# Learned estimates of DFT results (not simulated directly)

CuScSe2 (C2/m); ML-r2SCAN meta-GGA; r²SCAN bandgap excluding SOC: 0.84 eV
C4H8Cl4NOP (P-1); ML-r2SCAN + spin-orbit coupling; conduction band spin-splitting energy: 0.0 meV
Li$_{2}$PtO$_{6}$H$_{6}$ (P$\bar{3}$), T = 300 K; ML-r2SCAN+rVV10; lattice thermal conductivity at a grain size of 100 nm: 3.61 W/m-K
CaMg$_{2}$P$_{2}$O$_{8}$ (P$\bar{3}$); ML-r2SCAN + spin-orbit coupling; spin-splitting energy ΔE (VB): 0.00 meV
Sn$_{2}$ZnDyLa (P$\bar{6}$m2); ML-r2SCAN+rVV10; density: 7.58 g/cm^3
amorphous S27In27Si46; ML-r2SCAN+rVV10 (remark: a learned potential made the glass); mean bond length ⟨d⟩: 2.495 Å
AlLi$_{2}$K$_{3}$Si$_{2}$O$_{8}$ (Cmce); ML-r2SCAN meta-GGA; energy distance from the lowest conduction band to the next: 1.03 eV
C$_{12}$H$_{24}$As$_{2}$O$_{2}$ (P2$_{1}$/c); ML-r2SCAN+rVV10 shifted to the HSE06 gap; optical anisotropy Δn in the long-wavelength limit: 0.086